Co₄Fe₂O₉ (P3̄c1), Cl_O center by ML-r2SCAN with HSE06 band edges (remark: further charges may be stable) => ε(0/-) − Ev 2.98 eV
BaIn2O4 (P21/c), N on O's site by ML-r2SCAN with HSE06 band edges (remark: further charges may be stable) => ε(0/-) − Ev 1.61 eV
lanthanum niobate (C2/c), Hᵢ center by ML-DD-RSH-CAM (remark: further charges may be stable) => ε(0/-) − Ev 5.15 eV
Y₄Si₂O₇S₃ (I4₁/amd), Mg_Y center by ML-HSE06 (remark: further charges may be stable) => ε(0/-) − Ev 0.64 eV